Surrogate-model predictions for real and hypothetical materials (not first-principles results)

formula & symmetry & system & method & remark & result \\
\hline
P-3m1 CaI2(0001) on P-4m2 CdZnTe2(100) [zincblende (110)] & - & - & ML-r2SCAN+rVV10 with HSE06 band edges & - & valence band step from the substrate to the film -1.6 eV \\
Li15Sn4 & I-43d & - & ML-DFT (r2SCAN) & - & plasma frequency ω_p 1.9 eV \\
interface of InAlAs (68.75% In) with InAlAs (75% In) on InP(001) & - & - & ML-HSE06 + spin-orbit coupling & this method failed a lab check & valence band step from the second layer to the first layer 0.0 eV \\
P6₃/mmc WS₂(0001)/Pmn2₁ Cu₂HgSiSe₄(110) stack & - & - & ML-r2SCAN+rVV10 & this method failed a lab check & work of separation 0.2 J/m² \\
amorphous Lu35As30Si35 & - & - & ML-DFT (r2SCAN) & a learned potential made the glass & DC dielectric constant 16 \\
monolayer WSSe (S side down) on VN(100) & - & - & ML-r2SCAN+rVV10 with HSE06 band edges & this method failed a lab check & Φ_Bn 0.2 eV \\
trigonal Pm₃Sc₂₀Al₂₆Pd₄Pt₆ & P3̄m1 & - & ML-r2SCAN, quasi-harmonic to first order & - & r2SCAN-calculated average linear thermal expansivity at room temperature 10 ppm/°C \\
tetragonal LiBa₂YH₄O₂ (105) surface & I4/mmm & - & ML-DFT (r2SCAN) & - & valence band maximum below the vacuum level 4.2 eV \\
amorphous Si17As27Te56 & - & - & ML-r2SCAN+rVV10 & a learned potential made the glass & formation energy per atom 0.1 eV per atom \\
tetragonal ordered MgTe₀.₂S₀.₈ & I4/mmm & - & ML-DFT (r2SCAN) & without LO-TO splitting & maximum zone-center phonon frequency (no LO-TO splitting) 354 cm⁻¹ \\
monoclinic Hg₂BaTe₃ & Cc & tellurium-on-barium antisite & ML-r2SCAN+rVV10 with HSE06 band edges & further charges may be stable & (+/0) defect level above the top of the valence band 0.3 eV \\
interface of In₀.₁₈₇₅Al₀.₈₁₂₅As₀.₃₁₂₅P₀.₆₈₇₅ with Al₀.₂₅Ga₀.₇₅As₀.₆₂₅Sb₀.₃₇₅ on GaAs(001) & - & - & ML-HSE06 + spin-orbit coupling & this method failed a lab check & valence band step from the second layer to the first layer -1.2 eV \\
1L Bi₂Te₃/Mo(110) & - & - & ML-r2SCAN+rVV10 with HSE06 band edges & this method failed a lab check & Φ_Bn -0.7 eV \\
orthorhombic YPt₄Si & Cmmm & - & ML-DFT (r2SCAN) & - & enthalpy of formation -1.0 eV per atom \\
Co-B-C metallic glass (12 at.% B and 8 at.% C, balance Co) & - & - & ML-DFT (r2SCAN) & a learned potential made the glass; the modulus is about 15% above a fully relaxed glass's & E 170 GPa \\
K0.5Na0.5TaO3/SrHf0.25Sn0.75O3 on Ba0.5Pb0.5TiO3(001) & - & - & an ML model of a dielectric-dependent hybrid + spin-orbit coupling & this method failed a lab check & conduction band step from the first layer to the second layer 1.2 eV \\
NaTa0.25Nb0.75O3/CaSnO3 on LSAT(001) & - & - & an ML model of a dielectric-dependent hybrid + spin-orbit coupling & this method failed a lab check & conduction band step from the first layer to the second layer 1.1 eV \\
AlZn4GaAg2Se4S4 & Pbam & - & ML-r2SCAN+rVV10 & - & enthalpy of formation -0.8 eV per atom \\
monoclinic Ba₂SiTe₄ & P2₁/m & tellurium vacancy, growth conditions giving the lowest defect formation energy & ML-r2SCAN+rVV10 with HSE06 band edges & further charges may be stable & formation energy with the Fermi level at midgap 1.4 eV \\
interface of KTa₀.₇₅Nb₀.₂₅O₃ with NaSbO₃ on KNbO₃(001) & - & - & an ML model of a dielectric-dependent hybrid + spin-orbit coupling & this method failed a lab check & valence band step from the second layer to the first layer 0.4 eV \\
La4PdSn8 & Pmm2 & - & ML-DFT-PBEsol & - & enthalpy of formation -0.7 eV per atom \\
tetragonal K₂MgH₄ & I4/mmm & scandium atom occupying a magnesium lattice site & ML-r2SCAN with HSE06 band edges & further charges may be stable & (+/0) defect level above the top of the valence band 3.0 eV \\
Ir(001) deposited on Ta₂C(0001) (anti-CdI2 type) & - & - & ML-r2SCAN+rVV10 & this method failed a lab check & work of separation 6.6 J/m² \\
SrPtZn2Ga & Imm2 & - & ML-DFT (r2SCAN) & - & plasma frequency ω_p 5.5 eV \\